{"formula": "K2RbB6IO10", "sg": "P-1, No. 2", "xc": "ML-r²SCAN", "specific heat cv at 298 K [J/(g K)]": 0.58}
{"formula": "Sr5Ga2Sb6", "sg": "Pbam, No. 55", "xc": "ML-r2SCAN+rVV10", "specific heat cv at 298 K [J/(g K)]": 0.24}
{"formula": "C2H6NaN4O4V", "sg": "Fdd2, No. 43", "xc": "ML-r2SCAN+rVV10", "specific heat cv at 298 K [J/(g K)]": 1.0}
{"formula": "BeZnF4", "sg": "Cmc21, No. 36", "xc": "ML-r²SCAN", "specific heat cv at 298 K [J/(g K)]": 0.76}
{"formula": "NaMgSb", "sg": "P4/nmm", "xc": "ML-r2SCAN+rVV10", "specific heat cv at 298 K [J/(g K)]": 0.42}
{"formula": "MgNi2F6", "sg": "P-31m, No. 162", "xc": "ML-r²SCAN", "specific heat cv at 298 K [J/(g K)]": 0.73}
{"formula": "LaZrTa3O11", "sg": "C2221, No. 20", "xc": "ML-r²SCAN", "specific heat cv at 298 K [J/(g K)]": 0.32}
{"formula": "YAlN2", "sg": "I-42d, No. 122", "xc": "ML-r²SCAN", "specific heat cv at 298 K [J/(g K)]": 0.50}